# Values estimated by a neural network for materials that may not exist (not simulated directly)

ML-r2SCAN+rVV10 gives UMoH$_4$O$_4$ (P3m1, #156) a gap to the next-higher conduction band of 0.1 eV.

ML-r2SCAN+rVV10 gives Ba$_3$P$_2$Se$_8$ (P2$_1$/c, #14) a gap to the next-higher conduction band of 0.2 eV.

ML-r2SCAN+rVV10 gives Fr$_2$N$_2$Te (R$\bar{3}$m, #166) a gap to the next-higher conduction band of 0.5 eV.

ML-r2SCAN+rVV10 predicts that C4H7LiO6 (P21/c) has a gap to the next-higher conduction band of 0.0 eV.

ML-r2SCAN meta-GGA gives CaAlAuSe$_2$O$_{10}$ (C2/c, #15) a gap to the next-higher conduction band of 0.1 eV.

ML-r2SCAN meta-GGA predicts that Lu$_2$Mo$_3$S$_{12}$ (Pbcn, #60) has a gap to the next-higher conduction band of 0.0 eV.

ML-r2SCAN+rVV10 predicts that Sr$_2$GaSbTe$_5$ (Cmc2$_1$, #36) has a gap to the next-higher conduction band of 0.5 eV.

ML-r2SCAN+rVV10 predicts that Bi$_3$InS$_6$ (C2/m, #12) has a gap to the next-higher conduction band of 0.4 eV.

ML-r2SCAN+rVV10 predicts that AsH$_{23}$C$_{25}$O$_8$ (P6$_3$/mmc, #194) has a gap to the next-higher conduction band of 0.0 eV.

ML-r2SCAN+rVV10 gives CaLaAuTe3 (P21/m) a gap to the next-higher conduction band of 0.4 eV.

ML-r2SCAN meta-GGA gives Rb$_3$Ti$_4$V$_9$C$_2$O$_{36}$ (P3, #143) a gap to the next-higher conduction band of 0.0 eV.

ML-r2SCAN+rVV10 predicts that C$_{21}$H$_{16}$BrO (P$\bar{1}$, #2) has a gap to the next-higher conduction band of 0.7 eV.

ML-r2SCAN meta-GGA predicts that Ti$_3$Zn$_5$Ge$_2$O$_{15}$ (R$\bar{3}$c, #167) has a gap to the next-higher conduction band of 0.0 eV.

ML-r2SCAN+rVV10 gives C$_{14}$H$_{14}$HgN$_4$O$_4$ (Iba2, #45) a gap to the next-higher conduction band of 0.0 eV.

ML-r2SCAN+rVV10 predicts that SrLaInSeS3 (Pmc21) has a gap to the next-higher conduction band of 0.4 eV.

ML-r2SCAN+rVV10 gives Sn$_2$MoO$_7$ (P$\bar{1}$, #2) a gap to the next-higher conduction band of 0.4 eV.

ML-r2SCAN+rVV10 gives C30H22Ba2S6 (P-1) a gap to the next-higher conduction band of 0.3 eV.

ML-r2SCAN+rVV10 predicts that Sr2GaAsSe5 (Cmc21) has a gap to the next-higher conduction band of 0.4 eV.

ML-r2SCAN+rVV10 predicts that Rb3Y3PbS8 (R-3m) has a gap to the next-higher conduction band of 2.6 eV.

ML-r2SCAN+rVV10 predicts that ordered K$_2$Rb$_{0.5}$Li$_{0.5}$FeBr$_6$ (C2, #5) has a gap to the next-higher conduction band of 0.0 eV.

ML-r2SCAN+rVV10 gives Cs2BeI2Br2 (I4/mmm) a gap to the next-higher conduction band of 0.4 eV.

ML-r2SCAN meta-GGA predicts that GdFe$_2$Cl$_6$F$_3$ (Pmna, #53) has a gap to the next-higher conduction band of 0.0 eV.

ML-r2SCAN meta-GGA gives Ba$_7$TlV$_3$O$_{15}$F$_2$ (C2, #5) a gap to the next-higher conduction band of 0.1 eV.

ML-r2SCAN+rVV10 gives ordered Cs$_{0.5}$Na$_{0.25}$Rb$_{0.25}$I (P2/m, #10) a gap to the next-higher conduction band of 0.6 eV.